Neural-network predictions for known or invented materials.

When RbCuF5 in C2/m is calculated with ML-r2SCAN, the E<sub>form</sub> is -1.92 eV per atom. When Bi<sub>4</sub>Co<sub>3</sub>NiO<sub>16</sub> in R-3 is calculated with ML-r2SCAN+U, the E<sub>form</sub> is -0.97 eV per atom. When Cr<sub>3</sub>RbS<sub>8</sub> in C2/m is calculated with ML-r2SCAN+rVV10, the E<sub>form</sub> is -0.78 eV per atom. We ran ML-r2SCAN on Y<sub>7</sub>Te<sub>8</sub> in Pbcm and found that its E<sub>form</sub> is -1.62 eV per atom. When Pb<sub>6</sub>MnSF<sub>16</sub> in Pm-3m is calculated with ML-r2SCAN, the E<sub>form</sub> is -2.52 eV per atom. We ran ML-r2SCAN+U on MoHg<sub>3</sub>Se<sub>2</sub>F<sub>6</sub> in P-1 and found that its E<sub>form</sub> is -1.72 eV per atom. When TiAl<sub>3</sub>LiNaAg<sub>3</sub>F<sub>18</sub> in Cm is calculated with ML-r2SCAN, the E<sub>form</sub> is -3.12 eV per atom. We ran ML-r2SCAN on AuTiZrN in Cmcm and found that its E<sub>form</sub> is -1.30 eV per atom. We ran ML-r2SCAN+rVV10 on TlLiMg4Al10Te20 in I-4 and found that its E<sub>form</sub> is -0.66 eV per atom. When Cu(O<sub>2</sub>)(SO<sub>4</sub>)·4H<sub>2</sub>O in C2/c is calculated with ML-r2SCAN+U+rVV10, the E<sub>form</sub> is -1.20 eV per atom. We ran ML-r2SCAN on Pd5AuRh4 in P-3m1 and found that its E<sub>form</sub> is 0.05 eV per atom. We ran ML-r2SCAN+rVV10 on ScGaTlLiS<sub>4</sub> in I-4 and found that its E<sub>form</sub> is -1.29 eV per atom. When AlRh<sub>2</sub>Ir in P6<sub>3</sub>/mmc is calculated with ML-r2SCAN, the E<sub>form</sub> is -0.45 eV per atom. We ran ML-r2SCAN+rVV10 on Be<sub>3</sub>MgTe<sub>2</sub>Se<sub>2</sub> in Cc and found that its E<sub>form</sub> is -0.78 eV per atom. When GaLiNa<sub>2</sub>I<sub>4</sub> in P2/m is calculated with ML-r2SCAN+rVV10, the E<sub>form</sub> is -1.13 eV per atom. When SrLi<sub>4</sub>P<sub>3</sub> in P4/mmm is calculated with ML-r2SCAN, the E<sub>form</sub> is -0.86 eV per atom. When WZr<sub>15</sub>Si<sub>16</sub> in Cm is calculated with ML-r2SCAN, the E<sub>form</sub> is -0.89 eV per atom. When Co<sub>2</sub>CdCsCl<sub>8</sub> in P-1 is calculated with ML-r2SCAN+U+rVV10, the E<sub>form</sub> is -1.20 eV per atom. When Al2FePSe7 in Fmm2 is calculated with ML-r2SCAN+rVV10, the E<sub>form</sub> is -0.53 eV per atom. When Ga2Se5 in Fd-3m is calculated with ML-r2SCAN+rVV10, the E<sub>form</sub> is -0.36 eV per atom. We ran ML-r2SCAN on Hf2SrAuGa2 in P3m1 and found that its E<sub>form</sub> is -0.52 eV per atom. When Rb2MgCd2S4 in C2/m is calculated with ML-r2SCAN, the E<sub>form</sub> is -1.19 eV per atom. We ran ML-r2SCAN on Mn3Nb3Ga3Cu9Ag2 in I-4m2 and found that its E<sub>form</sub> is -0.05 eV per atom. When Ga<sub>3</sub>Al<sub>3</sub>Sc<sub>2</sub>N<sub>8</sub> in I2<sub>1</sub>2<sub>1</sub>2<sub>1</sub> is calculated with ML-r2SCAN, the E<sub>form</sub> is -1.26 eV per atom.